Predictions of a model fitted to DFT for possibly hypothetical materials (not simulated directly):

| formula | method | dens. [g/cm^3] |
|---|---|---|
| amorphous Al-Y-Ti-O-N (cation ratio Al:Y:Ti = 72:16:12, N/(N+O) = 0.07) | an ML model of a learned potential | 3.53 |
| amorphous AsS (atomic ratio As:S = 70:30) | an ML model of a learned potential | 3.78 |
| amorphous Ge–Si–S (34 at.% Ge, 13 at.% Si and 53 at.% S) | an ML model of a learned potential | 2.84 |
| amorphous SiAlTaOx (Si:Al:Ta = 63:29:8) | an ML model of a learned potential | 2.72 |
| amorphous Ge–Si–As (25 at.% Ge, 47 at.% Si and 28 at.% As) | an ML model of a learned potential | 4.17 |
| amorphous Ge34As12Se33Si21 | an ML model of a learned potential | 4.16 |
| amorphous Ga20Te80 | an ML model of a learned potential | 5.48 |
| amorphous Si–As–Te–Se (8 at.% Si, 20 at.% As, 38 at.% Te and 34 at.% Se) | an ML model of a learned potential | 4.63 |
| amorphous As75Ga3Si2Se11Te9 | an ML model of a learned potential | 4.70 |
| amorphous Ta43Si36Y14Sc7 oxynitride with 40% N | an ML model of a learned potential | 5.79 |
| amorphous Si88Mg6Sr6 oxynitride with 33% N | an ML model of a learned potential | 2.72 |
| amorphous SiMgAlOx (Si:Mg:Al = 42:33:25) | an ML model of a learned potential | 2.60 |